ML estimates for known or invented materials (not simulated directly).

[ML-r2SCAN] Li6Ag5Au5S8 (P1), at 300 K: lattice heat conductivity = 0.56 W/(m K)